Rough figures, taken from calculations and perturbed at random

Task: estimate the approximate HSE06 result for niobium in place of one hafnium atom next to a vacant hafnium site in monoclinic HfO2 (remark: the host may rearrange around Nb_Hf–v_Hf(+1); Nb_Hf–v_Hf can rearrange into a lower defect; the host may rearrange around v_Hf(0)).
Answer: energy released by the reaction Nb_Hf(+1) + v_Hf(0) → Nb_Hf–v_Hf(+1) 0.5 eV